These calculated values have been blurred a little, so none is exact

At the approximate DFT-HSE06 level, the Sr(Hf)–Hᵢ center in HfO₄Zr in Pc (ordered alloy structure) (remark: the host may rearrange around Sr_Hf–H_i(+1)) shows a transition level above valence band (+1/-1) of 1.01 eV. At the approximate DFT-HSE06 level, B on C's site next to Sc on Si's site in 4H-SiC in P63mc (remark: B_C–Sc_Si(+3) can rearrange into a lower defect; B_C–Sc_Si(+3) has rearranged away from the named sites; B_C–Sc_Si can rearrange into a lower defect) shows a binding energy (positive if they attract) (B_C(+1) + Sc_Si(0) + 2 h⁺ → B_C–Sc_Si(+3)) of 2.09 eV. At the approximate DFT-HSE06 level, the Lu(Hf)–N(O) center in monoclinic HfO₂ in P2₁/c (remark: the host may rearrange around Lu_Hf–N_O(+4); N_O(+5) may not be converged) shows a binding energy (positive if they attract) (Lu_Hf(-1) + N_O(+5) → Lu_Hf–N_O(+4)) of 1.46 eV. At the approximate DFT-HSE06 level, the Se(Si)–Niᵢ center in diamond cubic Si shows a binding energy (positive if they attract) (between neutral defects) of -0.02 eV. At the approximate DFT-HSE06 level, Ti on Zr's site next to interstitial F in monoclinic ZrO2 in P21/c (remark: Ti_Zr–F_i(+1) can rearrange into a lower defect; Ti_Zr–F_i(+1) is lower with its parts further apart; the host may rearrange around Ti_Zr–F_i(+1); a lower state of Ti_Zr–F_i(+1) may be missing; the host may rearrange around Ti_Zr–F_i(0); Ti_Zr–F_i can rearrange into a lower defect) shows a transition level above valence band (+1/0) of 0.38 eV. At the approximate DFT-HSE06 level, Ge migration by the vacancy mechanism in GaN in P63mc (wurtzite, on Ga's site, paired with a vacancy of Ga, charge -2) shows a migration barrier (within the (0 0 1) plane) of 2.43 eV. At the approximate DFT-HSE06 level, the P(Te)–V(Te) center in cubic TeZn (remark: the host may rearrange around P_Te–v_Te(-1); P_Te–v_Te can rearrange into a lower defect) shows a transition level above valence band (+1/-1) of 1.93 eV. According to approximate DFT-HSE06, the Al(Ga)–Gaᵢ center in β-Ga₂O₃ in C2/m has a transition level above valence band (+3/+1) of 3.25 eV. According to approximate DFT-HSE06, the Ge(Si)–V(O) center in alpha-quartz O₂Si in P3₂21 has a binding energy (positive if they attract) (between neutral defects) of 1.73 eV. At the approximate DFT-r2SCAN level, Ca-vacancy-assisted migration of Ca-site Ni in CaF₂ in Fm3̄m (fluorite-type, charge state -2, unpaired electrons: 2) shows a migration barrier (in all three dimensions) of 1.48 eV. According to approximate DFT-HSE06, the Mg(Ga)–O(P) center in zincblende GaP in F4̄3m has a binding energy (positive if they attract) (Fermi level at the valence band's top) of 1.15 eV. According to approximate DFT-HSE06, Al on Zn's site next to Li on Zn's site in zinc-blende ZnSe in F-43m has a binding energy (positive if they attract) (Fermi level at mid-gap) of 0.23 eV. At the approximate DFT-r2SCAN level, migration of the vanadium interstitial in AsB in F4̄3m (zinc-blende, charge state 0, unpaired electrons: 1) (remark: If the spin changes on the way, to 3 unpaired electrons, the barrier in r2SCAN could be as low as 2.75 eV; If the spin changes on the way, to 3 unpaired electrons, the barrier in HSE06 could be as low as 2.60 eV) shows a migration barrier (in all three dimensions) of 3.34 eV. At the approximate DFT-HSE06 level, the Ga(Sn)–N(O) center in tetragonal OSn shows a binding energy (positive if they attract) (between neutral defects) of 0.35 eV.